Estimates for ideal, clean interfaces

We ran ML-predicted r2SCAN+rVV10 on a film of Co2FeAl(111) on TiSi2(010) (Cmcm) and found that its ideal work of separation is 4.72 J/m^2.
We ran ML-predicted r2SCAN+rVV10 on a film of CaP(10-10) on Ta2O5(100) and found that its ideal work of separation is 1.43 J/m^2.
We ran ML-predicted r2SCAN+rVV10 on a film of SnO2(100) on MoSe2(0001) and found that its ideal work of separation is 0.33 J/m^2.
When Ta(110)/Y-terminated aluminium diboride-structured YB2(11−21) is calculated with ML-predicted r2SCAN+rVV10 (remark: this method has passed no lab check, and failed one on pairs that react), the ideal work of separation is 2.32 J/m^2.
We ran ML-predicted r2SCAN+rVV10 on CuZn(110) on C-ended Ti3AlC(001) (antiperovskite structure) (remark: this method has passed no lab check, and failed one on pairs that react) and found that its ideal work of separation is 2.57 J/m^2.
When a film of NbB2(10-11) on trigonal La2O3(01-11) is calculated with ML-predicted r2SCAN+rVV10 (remark: this method failed a lab check: work of separation), the ideal work of separation is 1.25 J/m^2.
We ran ML-predicted r2SCAN+rVV10 on a film of RbBr(100) on SrTiO3(100) and found that its ideal work of separation is 0.43 J/m^2.
We ran ML-predicted r2SCAN+rVV10 on Cmcm YGe(001) on Fm-3m SrF2(110) (remark: this method failed a lab check: work of separation) and found that its ideal work of separation is 0.96 J/m^2.
We ran ML-predicted r2SCAN+rVV10 on a film of NiSb(10-10) on rhombohedral CuAlO2(01-12) (remark: this method failed a lab check: work of separation) and found that its ideal work of separation is 0.46 J/m^2.
When a film of Co2MnSi(111) on PtTe(0001) is calculated with ML-predicted r2SCAN+rVV10, the ideal work of separation is 2.5 J/m^2.
We ran ML-predicted r2SCAN+rVV10 on C2/c Cu6Sn5(100) on F-43m ZnSe(110) (remark: this method failed a lab check: work of separation) and found that its ideal work of separation is 0.67 J/m^2.
When a film of YbSi2(11-21) on rhombohedral MoS2(0001) is calculated with ML-predicted r2SCAN+rVV10 (remark: this method failed a lab check: work of separation), the ideal work of separation is 0.89 J/m^2.
When a film of YGe3(001) on Pt6Si5(001) is calculated with ML-predicted r2SCAN+rVV10, the ideal work of separation is 2.49 J/m^2.
We ran ML-predicted r2SCAN+rVV10 on a film of BaNbO3(100) on Co2Al9(001) and found that its ideal work of separation is 2.08 J/m^2.
When Pm-3m ZrRu(110) on Cmc21 HfGeTe4(010) is calculated with ML-predicted r2SCAN+rVV10 (remark: this method failed a lab check: work of separation), the ideal work of separation is 1.8 J/m^2.
We ran ML-predicted r2SCAN+rVV10 on a film of FePt(001) on Cu2HgGeS4(110) (remark: this method failed a lab check: work of separation) and found that its ideal work of separation is 2.59 J/m^2.
We ran ML-predicted r2SCAN+rVV10 on a film of hexagonal Co(10-10) on VN(100) and found that its ideal work of separation is 2.93 J/m^2.
When a film of VP(10-10) on NiSb2(101) is calculated with ML-predicted r2SCAN+rVV10, the ideal work of separation is 1.93 J/m^2.
We ran ML-predicted r2SCAN+rVV10 on a film of CrB(010) on NiO(100) (remark: this method failed a lab check: work of separation) and found that its ideal work of separation is 3.57 J/m^2.
We ran ML-predicted r2SCAN+rVV10 on a film of PtCoO2(0001) on MgB9N(0001) (remark: this method failed a lab check: work of separation) and found that its ideal work of separation is 5.82 J/m^2.
We ran ML-predicted r2SCAN+rVV10 on a film of ZrTe(10-10) on CdCN2(11-20) (remark: this method failed a lab check: work of separation) and found that its ideal work of separation is 0.39 J/m^2.
When Pnma LaGaO3(110) on Fm-3m SrTe(100) is calculated with ML-predicted r2SCAN+rVV10, the ideal work of separation is 0.69 J/m^2.
We ran ML-predicted r2SCAN+rVV10 on a film of Si3Ge(110) [diamond structure (100)] on VFeSb(100) and found that its ideal work of separation is 3.11 J/m^2.
We ran ML-predicted r2SCAN+rVV10 on a film of SrSn2As2(0001) on hexagonal ZnS(10-10) [4H polytype] (remark: this method failed a lab check: work of separation) and found that its ideal work of separation is 0.37 J/m^2.
We ran ML-predicted r2SCAN+rVV10 on a film of Cu(111) on Ca3GeO(110) (remark: this method failed a lab check: work of separation) and found that its ideal work of separation is 1.91 J/m^2.
We ran ML-predicted r2SCAN+rVV10 on Mg(0001)/rhenium trioxide-structured ReO3(110) (remark: this method has passed no lab check, and failed one on pairs that react) and found that its ideal work of separation is 2.16 J/m^2.
When a film of TaAs(101) on GaSb(110) is calculated with ML-predicted r2SCAN+rVV10 (remark: this method failed a lab check: work of separation), the ideal work of separation is 1.67 J/m^2.
When NiAl(110)/Al2O3(100) (β-gallia type) is calculated with ML-predicted r2SCAN+rVV10 (remark: this method failed a lab check: a work of adhesion's change between two substrates), the ideal work of separation is 0.55 J/m^2.
When P4/mmm FePd(001) on Pca21 HfO2(100) is calculated with ML-predicted r2SCAN+rVV10 (remark: this method failed a lab check: work of separation), the ideal work of separation is 2.07 J/m^2.
We ran ML-predicted r2SCAN+rVV10 on P4132 Nb3Al2C(100) on P63/mmc Ru(0001) and found that its ideal work of separation is 4.64 J/m^2.
When Pnma Co2Si(101) on Pmc21 InGaN2(010) [wurtzite (10-10)] is calculated with ML-predicted r2SCAN+rVV10 (remark: this method failed a lab check: work of separation), the ideal work of separation is 2.74 J/m^2.
We ran ML-predicted r2SCAN+rVV10 on Fm-3m HfN(100) on Im-3m Nb(100) and found that its ideal work of separation is 4.84 J/m^2.